Ag2CdP2S6 (C2/c) by ML-r²SCAN+rVV10 -> predicted band gap Eg 2.2 eV
C8H12IN3 (P-1) by ML-r²SCAN+rVV10 -> predicted band gap Eg 3.4 eV
Y4As3Se (Pm-3m) by ML-r2SCAN -> predicted band gap Eg 0.0 eV
Li5Cu3Ag2Te30 (R32) by ML-r²SCAN+rVV10 -> predicted band gap Eg 0.0 eV
Be4SiN4 (Pmm2) by ML-r2SCAN -> predicted band gap Eg 3.6 eV
La3Ga11 (Immm) by ML-r2SCAN -> predicted band gap Eg 0.0 eV
Sr4Li2ReTcO12 (Pc) by ML-r2SCAN -> predicted band gap Eg 1.4 eV
Co11Ga (P4/mmm) by ML-r2SCAN -> predicted band gap Eg 0.0 eV
MgIn2Mo3F18 (C2/c) by ML-r²SCAN+U -> predicted band gap Eg 2.1 eV
Cu4ZnO3 (Pmmm) by ML-r2SCAN -> predicted band gap Eg 0.0 eV
C12H16N3O2 (C2/c) by ML-r²SCAN+rVV10 -> predicted band gap Eg 2.9 eV
SrCoF4 (Cmmm) by ML-r²SCAN+U -> predicted band gap Eg 3.9 eV